# Neural-network predictions for real and hypothetical materials (not calculations)

an ML model of the study of adsorption in HSE06+D4 (starting from r2SCAN's structures) run on La4AuN2 [Cmcm], (110) surface finished: ΔE_ads(CH3) at the HSE06-D4 level = -0.12 eV
ML-r2SCAN+rVV10 with HSE06 band edges run on Hf(0001)/ML PdSe2 (remark: this method failed a lab check) finished: Schottky barrier height for electrons = 1.20 eV
ML-r2SCAN run on HoAuAs2 [Pnma], neutral arsenic vacancy defect, As-rich chemical potentials finished: formation enthalpy = 0.99 eV
ML-r2SCAN run on Fe7GaN2 [Fm-3m], neutral nitrogen vacancy defect, N-rich chemical potentials finished: formation enthalpy = 0.50 eV
ML-r2SCAN run on fcc Sn, Co as a dilute alloying solute finished: solution enthalpy referenced to the pure solute element = 1.37 eV
ML-HSE06 run on Rb3Ga2Br9 [P63/mmc], (10-11) facet, from the bulk band edges finished: ionisation energy = 6.97 eV
ML-r2SCAN run on Ag2AuZn3 [Fmmm] finished: bulk modulus K = 112 GPa
ML-r2SCAN+rVV10 with HSE06 band edges run on tetragonal Ba2ZnN2(001) covered by cubic Pd3Sn(110) (remark: this method failed a lab check) finished: Schottky barrier height for electrons = 0.66 eV
ML-r2SCAN+rVV10 run on P63/mmc Sc2O2S(0001) on F-43m Li2AgSb(110) (remark: this method failed a lab check) finished: work of separation W_sep = 0.65 J/m^2
ML-r2SCAN+rVV10 run on non-crystalline Hf97N3 (ρ = 2.503 g/cm³) (remark: a learned potential made the glass) finished: Young's modulus = 98 GPa
ML-r2SCAN run on W4FeB4 [C2/m] finished: predicted band gap = 0.00 eV
ML-r2SCAN run on LaZn3 [Pnma], (211) surface finished: E_surf = 1.03 J/m^2
ML-r2SCAN run on Sc6WC6 [Cm] finished: bulk modulus K = 146 GPa
ML-r2SCAN+U+rVV10 run on CrTcF7 [P2/c] finished: formation enthalpy = -2.60 eV per atom
ML-r2SCAN+rVV10 with HSE06 band edges run on Ni(111)/ML WSSe (S side down) (remark: this method failed a lab check) finished: Schottky barrier height for electrons = 0.69 eV
ML-r2SCAN run on InHfSbO6 [P-31c] finished: electron band mass = 0.35 m0